Estimates from a network trained on simulations for real and hypothetical materials (not simulated directly):

We ran ML-r2SCAN+rVV10 on Ag (111) in contact with PbWO4 (101) (scheelite structure) (remark: this method failed a lab check) and found that its interfacial cleavage energy is 0.51 J/m^2. When Pd (001) in contact with MoSi2 (001) (molybdenum disilicide structure) is calculated with ML-r2SCAN+rVV10 (remark: this method failed a lab check), the interfacial cleavage energy is 4.74 J/m^2. When Pb (001) in contact with TiO2 (110) (rutile structure) is calculated with ML-r2SCAN+rVV10 (remark: this method failed a lab check), the interfacial cleavage energy is 0.79 J/m^2. We ran ML-r2SCAN+rVV10 on K (110) in contact with NaF (001) (rock salt structure) (remark: this method failed a lab check) and found that its interfacial cleavage energy is 0.19 J/m^2. We ran ML-r2SCAN+rVV10 on Mo (110) in contact with B-terminated MoB2 (0001) (rhombohedral MoB2 structure) (remark: this method failed a lab check) and found that its interfacial cleavage energy is 5.35 J/m^2. We ran ML-r2SCAN+rVV10 on Ga (010) in contact with MoN (10−11) (δ-MoN structure) (remark: this method failed a lab check) and found that its interfacial cleavage energy is 2.54 J/m^2. When Ta (110) in contact with BaF2 (111) (fluorite structure) is calculated with ML-r2SCAN+rVV10 (remark: this method failed a lab check), the interfacial cleavage energy is 0.71 J/m^2. We ran ML-r2SCAN+rVV10 on Ir(111) on TaN-ended Ta2N(−12−11) (ε-Fe2N structure) (remark: this method failed a lab check) and found that its interfacial cleavage energy is 5.29 J/m^2. We ran ML-r2SCAN+rVV10 on Rh(111) on Mo-ended Mo3Si(001) (A15 structure) (remark: this method failed a lab check) and found that its interfacial cleavage energy is 4.75 J/m^2. When CuAu (101) in contact with PdSi (011) (MnP structure) is calculated with ML-r2SCAN+rVV10 (remark: this method failed a lab check), the interfacial cleavage energy is 2.48 J/m^2. We ran ML-r2SCAN+rVV10 on Mo(110) on Al-ended Ti2AlC(0001) (211 MAX structure) (remark: this method failed a lab check) and found that its interfacial cleavage energy is 4.26 J/m^2. When Mg (0001) in contact with LaScO3 (100) (orthorhombic perovskite structure) is calculated with ML-r2SCAN+rVV10 (remark: this method failed a lab check), the interfacial cleavage energy is 1.00 J/m^2. We ran ML-r2SCAN+rVV10 on Mo (110) in contact with ReO3 (110) (rhenium trioxide structure) (remark: this method failed a lab check) and found that its interfacial cleavage energy is 2.85 J/m^2. We ran ML-r2SCAN+rVV10 on Bi(0001) on Si-ended La2SiO5(010) (X1 oxyorthosilicate structure) (remark: this method failed a lab check) and found that its interfacial cleavage energy is 0.35 J/m^2. We ran ML-r2SCAN+rVV10 on Al (111) in contact with Ti2N (101) (anti-rutile structure) (remark: this method failed a lab check) and found that its interfacial cleavage energy is 2.77 J/m^2. We ran ML-r2SCAN+rVV10 on Sb (0001) in contact with Mo5Si3 (101) (W5Si3 structure) (remark: this method failed a lab check) and found that its interfacial cleavage energy is 1.73 J/m^2.